* ZnLiCsS2 (I-4m2), Li vacancy (V_Li) diffusion, ion charge: 1, path: the easiest: ML-r2SCAN on a learned potential's paths migration energy barrier 0.73 eV
* ScAcK2Te4 (P2/m), K vacancy (V_K) diffusion, ion charge: 2, path: the easiest: ML-r2SCAN+rVV10 on a learned potential's paths migration energy barrier 0.76 eV
* MgSrSi4O10 (P4/ncc), Sr vacancy (V_Sr) diffusion, ion charge: 2, path: the easiest: ML-r2SCAN on a learned potential's paths migration energy barrier 2.70 eV
* Sr3Ge5 (Cmcm), Ge vacancy (V_Ge) diffusion, path: the easiest: ML-r2SCAN on a learned potential's paths migration energy barrier 1.25 eV
* Hg2Li2NiO2Se2 (I4/mmm), Li migration by the interstitial mechanism, charge: 1, path: the easiest: ML-r2SCAN on a learned potential's paths migration energy barrier 0.28 eV
* Sn2Zn2O7 (Imma), Zn hopping between interstitial positions, ion charge: 2, path: the easiest: ML-r2SCAN on a learned potential's paths migration energy barrier 0.57 eV
* SrLaO(BO3) (Pnma), Sr migration by the vacancy mechanism, charge: 2, path: the easiest: ML-r2SCAN on a learned potential's paths migration energy barrier 1.63 eV
* GaY2SbO7 (Imma), Ga vacancy (V_Ga) diffusion, ion charge: 2, path: the easiest: ML-HSE06 on a learned potential's paths migration energy barrier 2.26 eV
* AgH3C5O3Ge (P-1), Ag vacancy (V_Ag) diffusion, ion charge: 1, path: the easiest: ML-r2SCAN on a learned potential's paths migration energy barrier 0.78 eV
* Ba2PbO4 (Pbam), Ba migration by the vacancy mechanism, charge: 2, path: the easiest: ML-HSE06 on a learned potential's paths migration energy barrier 0.69 eV
* V2AlDy2 (P4/mbm), Dy vacancy (Vac_Dy) diffusion, path: the easiest: ML-r2SCAN on a learned potential's paths migration energy barrier 0.77 eV
* PtSc (Cmcm), Pt vacancy (V_Pt) diffusion, path: the easiest: ML-r2SCAN on a learned potential's paths migration energy barrier 1.52 eV
* GaRh4Zr3 (P4/mmm), Rh hopping between interstitial positions, path: the easiest: ML-r2SCAN on a learned potential's paths migration energy barrier 0.34 eV
* Rb2Bi2(TeO3)3F2 (Cm), Rb migration by the vacancy mechanism, charge: 1, path: the easiest: ML-HSE06 on a learned potential's paths migration energy barrier 0.90 eV
* ordered GeSe1.5S0.5 (P42/nmc), Ge hopping between interstitial positions, ion charge: 3, path: the easiest: ML-HSE06 on a learned potential's paths migration energy barrier 0.71 eV
* CsRbZn2Sb2 (P-3m1), Sb migration by the vacancy mechanism, path: the easiest: ML-r2SCAN on a learned potential's paths migration energy barrier 1.17 eV
* C5H8O3S (P-1), H migration by the vacancy mechanism, charge: 2, path: the easiest: ML-r2SCAN on a learned potential's paths migration energy barrier 0.61 eV
* ZnSiO3 (R-3), Zn hopping between interstitial positions, ion charge: 2, path: the easiest: ML-HSE06 on a learned potential's paths migration energy barrier 1.19 eV
* FeSi64 (P-43m), Fe migration by the vacancy mechanism, path: the easiest: ML-HSE06 on a learned potential's paths migration energy barrier 2.14 eV
* Nb2C (P-3m1), Nb vacancy (V_Nb) diffusion, path: the easiest: ML-r2SCAN on a learned potential's paths migration energy barrier 2.55 eV
* HfSr2O4 (Pbam), O vacancy (V_O) diffusion, ion charge: -2, path: the easiest: ML-HSE06 on a learned potential's paths migration energy barrier 0.68 eV
* La2SiO3S2 (I4/m), S hopping between interstitial positions, ion charge: 2, path: the easiest: ML-HSE06 on a learned potential's paths migration energy barrier 0.30 eV
* In2B (I4/mcm), In vacancy (V_In) diffusion, path: the easiest: ML-r2SCAN on a learned potential's paths migration energy barrier 0.34 eV
* Rb3HSe2O8 (C2/c), O vacancy (V_O) diffusion, ion charge: -2, path: the easiest: ML-r2SCAN on a learned potential's paths migration energy barrier 0.53 eV
* TaP2 (R-3), P vacancy (V_P) diffusion, path: the easiest: ML-r2SCAN on a learned potential's paths migration energy barrier 0.85 eV
* PbGa2CdAs4 (I-42m), Cd hopping between interstitial positions, ion charge: 2, path: the easiest: ML-r2SCAN+rVV10 on a learned potential's paths migration energy barrier 0.42 eV
* C20H16N2 (P21), H vacancy (V_H) diffusion, ion charge: 3, path: the easiest: ML-r2SCAN on a learned potential's paths migration energy barrier 0.70 eV
* ordered Ga0.875Al0.125As (F-43m), As hopping between interstitial positions, path: the easiest: ML-r2SCAN+rVV10 on a learned potential's paths migration energy barrier 0.52 eV
* BeSe (P-4), Be hopping between interstitial positions, ion charge: 2, path: the easiest: ML-HSE06 on a learned potential's paths migration energy barrier 0.50 eV
* CdCu2SiTeSe3 (Cm), Cu hopping between interstitial positions, ion charge: 1, path: the easiest: ML-r2SCAN on a learned potential's paths migration energy barrier 0.19 eV
* ordered LaIn2.5Ga0.5 (Amm2), La vacancy (V_La) diffusion, path: the easiest: ML-r2SCAN on a learned potential's paths migration energy barrier 2.08 eV
* pyrochlore Pt2Lu2O7, O vacancy (V_O) diffusion, ion charge: -2, path: the easiest: ML-HSE06 on a learned potential's paths migration energy barrier 1.25 eV